Machine-learning estimates, not calculations

Q: What does ML-r2SCAN+rVV10 give for I4/mcm Zr2Ni(110) on Pm-3m BaNbO3(111)?
A: The work of separation is 2.93 J/m².

Task: estimate the ML-r2SCAN+rVV10 result for CuTe (001)/W₂C (010).
Answer: work of separation 1.66 J/m²

Task: estimate the ML-r2SCAN+rVV10 result for GaTe (20-1)/Ar (100).
Answer: work of separation 0.14 J/m²

Task: estimate the ML-r2SCAN+rVV10 result for LiZn (100)/ThO₂ (110) (remark: this method failed a lab check: work of separation).
Answer: work of separation 1.06 J/m²

Task: estimate the ML-r2SCAN+rVV10 result for PdGe (011)/PbZrO₃ (011) (remark: this method failed a lab check: work of separation).
Answer: work of separation 1.16 J/m²

Task: estimate the ML-r2SCAN+rVV10 result for Pm-3m LuMg(100) on Pm-3m SrHg(100).
Answer: work of separation 2.24 J/m²

Q: What does ML-r2SCAN+rVV10 give for Ni₃Sn₄ (001)/NiSb₂ (110)?
A: The work of separation is 1.8 J/m².

Q: What does ML-r2SCAN+rVV10 give for TmTl (111)/InSb (111)A (remark: this method failed a lab check: work of separation)?
A: The work of separation is 1.8 J/m².

Q: What does ML-r2SCAN+rVV10 give for Mo₅Si₃ (110)/FePt (101)?
A: The work of separation is 4.24 J/m².

Task: estimate the ML-r2SCAN+rVV10 result for TaMoN (001)/B₁₃C₂ (01-15).
Answer: work of separation 1.78 J/m²

Q: What does ML-r2SCAN+rVV10 give for Ir (110)/ZnSe (110) (remark: this method failed a lab check: work of separation)?
A: The work of separation is 2.57 J/m².

Q: What does ML-r2SCAN+rVV10 give for R-3c FeBO3(10-11) on F-43m InSb(110)?
A: The work of separation is 0.65 J/m².

Task: estimate the ML-r2SCAN+rVV10 result for ThRh₃ (100)/HfH₂ (101).
Answer: work of separation 4.32 J/m²

Task: estimate the ML-r2SCAN+rVV10 result for ScPt (110)/Ta₂O₅ (100) (remark: this method failed a lab check: work of separation).
Answer: work of separation 1.96 J/m²

Q: What does ML-r2SCAN+rVV10 give for P4/nmm LaOCl(001) on P4/nmm SrHBr(001)?
A: The work of separation is 0.62 J/m².

Q: What does ML-r2SCAN+rVV10 give for DyH₂ (111)/SiC (100) [F-43m] (remark: this method failed a lab check: work of separation)?
A: The work of separation is 3.47 J/m².

Task: estimate the ML-r2SCAN+rVV10 result for Pt₆Si₅ (001)/ZnSiN₂ (100) (remark: this method failed a lab check: work of separation).
Answer: work of separation 2.31 J/m²

Q: What does ML-r2SCAN+rVV10 give for cubic La (100)/Co₂B (101)?
A: The work of separation is 3.63 J/m².

Task: estimate the ML-r2SCAN+rVV10 result for TaB₂ (10-11)/SrAgP (0001) (remark: this method failed a lab check: work of separation).
Answer: work of separation 1.53 J/m²

Task: estimate the ML-r2SCAN+rVV10 result for TiGe₂ (010)/ZrSiSe (001).
Answer: work of separation 0.57 J/m²

Q: What does ML-r2SCAN+rVV10 give for I-42m Cu2ZnSiTe4(110) on F-43m SiC(110)?
A: The work of separation is 1.06 J/m².

Q: What does ML-r2SCAN+rVV10 give for P6/mmm MgB2(10-11) on Fm-3m PbSe(110) (remark: this method failed a lab check: work of separation)?
A: The work of separation is 1.32 J/m².

Task: estimate the ML-r2SCAN+rVV10 result for Bi₄Se₃ (0001)/ZrMo₂ (110).
Answer: work of separation 2.9 J/m²

Q: What does ML-r2SCAN+rVV10 give for CrI₃ (0001)/LaOS (110)?
A: The work of separation is 0.37 J/m².

Q: What does ML-r2SCAN+rVV10 give for Ta₄AlC₃ (0001)/NiSi (001)?
A: The work of separation is 4.12 J/m².

Task: estimate the ML-r2SCAN+rVV10 result for SiSe₂ (110)/GaAs (100).
Answer: work of separation 0.31 J/m²

Task: estimate the ML-r2SCAN+rVV10 result for Ag₂F (10-10)/CuAl₂ (101).
Answer: work of separation 2.26 J/m²

Q: What does ML-r2SCAN+rVV10 give for Nb₂C (01−11) covered by Fe (110) (remark: this method has passed no lab check, and failed one on pairs that react)?
A: The work of separation is 4.18 J/m².

Task: estimate the ML-r2SCAN+rVV10 result for In (101)/GaAs (100) (remark: this method failed a lab check: work of separation).
Answer: work of separation 1.19 J/m²

Task: estimate the ML-r2SCAN+rVV10 result for MgRh₂O₄ (111)/MgSiAs₂ (100).
Answer: work of separation 2.89 J/m²

Task: estimate the ML-r2SCAN+rVV10 result for Ta₃B₂ (110)/Sc₃InN (110).
Answer: work of separation 3.08 J/m²

Q: What does ML-r2SCAN+rVV10 give for Ag (111)/YB₆ (111)?
A: The work of separation is 1.64 J/m².